Neural-network predictions for possibly hypothetical materials (not simulated directly):

| Formula | Symmetry | Method | Predicted band gap [eV] |
|---|---|---|---|
| triclinic CsRaMgP9 | P1, triclinic | ML-TASK | 2.43 |
| cubic Hf3MgGa2Cu2 | Fm-3m, cubic | ML-DFT-r2SCAN | 0.00 |